These calculated values have been blurred a little, so none is exact.

The table lists the approximate HSE06 + spin-orbit coupling electron barrier from the first layer into the second for Si0.875Ge0.0625Sn0.0625/Si on Si(001) as about 0.06 eV.
We report the approximate r2SCAN with HSE06 band edges hole barrier for ScPd2Ga on Si(001) (remark: this method failed its lab check) as 0.86 eV.
The predicted free energy of segregation to grain boundaries for copper containing dissolved iridium at 750 kelvin, using approximate r2SCAN meta-GGA, is 0.04 eV.
Based on approximate HSE06 hybrid DFT, the segregation energy (from the interior of Al0.25Ga0.75As) for Te in place of As at the interface of Al0.25Ga0.75As on GaAs(001) (1.56×10¹⁴ per cm²) is estimated at about 0.00 eV.
Note on platinum containing dissolved antimony at 900 kelvin: free energy of segregation to grain boundaries with approximate r2SCAN meta-GGA is -0.3 eV.
For the hole barrier for a film of FeCo(110) on SiB3(110) (remark: this method failed a lab check: a barrier's change between two metals on one substrate), the approximate r2SCAN+rVV10 with HSE06 band edges value is 1.71 eV.
When a HfS2(0001)/Ba2PCl(0001) junction is treated with approximate r2SCAN+rVV10 with HSE06 band edges, the valence offset (film less substrate) is about -0.6 eV.
Entry for a PdSe2(001)/Ag3PO4(100) junction: approximate r2SCAN+rVV10 with HSE06 band edges valence offset (film less substrate) = 1.00 eV.
For a La–S defect pair (La_Hf–S_O) in baddeleyite-type hafnia (remark: a level of La_Hf–S_O may be missing), approximate r2SCAN meta-GGA gives the metastable transition level above valence band (0/-1) as about 1.1 eV.
The approximate HSE06 + spin-orbit coupling number for the hole barrier from the first layer into the second of the junction between GaAs0.125Sb0.875 and In0.1875Al0.8125As, coherently strained to (001)-oriented InP is 1.15 eV.
